| compound | space group | system | functional | remark | result |
|---|---|---|---|---|---|
| LaTa2NbN6 | P4bm | temperature: 300 | ML-r2SCAN meta-GGA | - | direction-averaged phonon thermal conductivity of the isotopically pure crystal at room temperature from the Boltzmann transport equation with r2SCAN 4.1 W m⁻¹ K⁻¹ |
| crystalline Nb3Hf on amorphous SiO2 | - | - | ML-r2SCAN meta-GGA | a learned potential made the glass; this method failed a lab check | effective work function (EWF) 3.84 eV |
| amorphous In46Ge42Zr12 oxide | - | - | ML-r2SCAN meta-GGA | a learned potential made the glass | low-frequency dielectric constant 13.4 |
| Cs2PbO3 | Cmc21 | - | ML-r2SCAN meta-GGA | without LO-TO splitting | highest phonon wavenumber at q = 0 (without LO–TO splitting) 591 1/cm |
| CuMgO2 | P63/mmc | - | ML-r²SCAN+U | - | enthalpy of formation -1.80 eV atom⁻¹ |
| Co(0001)–single-layer ZrNCl interface | - | - | ML-r²SCAN+rVV10 with HSE06 band edges | this method failed a lab check | n-type barrier height 0.24 eV |
| Ti2TaO3 | P4/mmm | - | ML-DFT (PBEsol) | - | shear modulus 149 GPa |
| Cd3IrO6 | R-3 | neutral vacant Ir site, iridium-rich environment | ML-r2SCAN meta-GGA | - | formation enthalpy 7.93 eV |
| Bi2O2(SeO4) | Ccce | - | ML-r2SCAN meta-GGA | - | CBM effective mass 0.51 mₑ |
| Nb5AsTe4 | C2/m | (31-2) facet | ML-RPBE | - | N adsorption energy (RPBE) -0.25 eV |
| Cs2Se2O | Pmn21 | (111) facet | ML-r2SCAN meta-GGA | - | surface energy per unit area 0.17 J/m² |
| 4H-SiC–Nb0.7Sc0.3Te2.2 interface | - | - | ML-r²SCAN with hybrid band edges | a learned potential made the glass; this method failed a lab check | conduction band offset (barrier for electrons) 0.37 eV |
| rutile-structured GeO2(110)/Cu3Au(111) interface | - | - | ML-r²SCAN+rVV10 | this method failed a lab check | interfacial work of separation 1.16 J/m² |
| orthorhombic FeP2(010)/cubic Cu3TaS4(110) junction | - | - | ML-r²SCAN+rVV10 with HSE06 band edges | - | Ev(FeP2) - Ev(Cu3TaS4) -0.07 eV |
| hexagonal LiPd(10-10)/orthorhombic PdS2(001) interface | - | - | ML-r²SCAN+rVV10 with HSE06 band edges | this method failed a lab check | n-type barrier height 0.34 eV |
| SrAgSb2 | Pnma | - | ML-r²SCAN+rVV10 | - | predicted energy band gap 0.00 eV |
| germanium-arsenic-sulfur glass (23 at.% Ge, 22 at.% As and 55 at.% S) | - | - | ML-r²SCAN+rVV10 | a learned potential made the glass | ΔEf -0.18 eV atom⁻¹ |
| AgCaPS4 | Pnma | - | ML-r²SCAN+rVV10 | - | hole effective mass mp* 1.51 mₑ |
| Sn(100)–single-layer PbI2 interface | - | - | ML-r²SCAN+rVV10 with HSE06 band edges | this method failed a lab check | n-type barrier height -0.06 eV |
| Ge2La2S7 | P-1 | (001) facet | ML-r2SCAN meta-GGA | - | valence band maximum below the vacuum level 6.25 eV |
| Na3Ba2Ir6Re6 | I4/mmm | - | ML-r²SCAN+rVV10 | - | bulk modulus B 74 GPa |
| ZnGeAs2 | I-42d | (102) facet | ML-r2SCAN meta-GGA | - | surface energy per unit area 0.73 J/m² |
| Cs2Be3SnP4 | Cm | - | ML-HSE06 hybrid DFT | - | predicted energy band gap 0.78 eV |
| CsCu2VTe4 | Pna21 | - | ML-r²SCAN+rVV10 | - | enthalpy of formation -0.51 eV atom⁻¹ |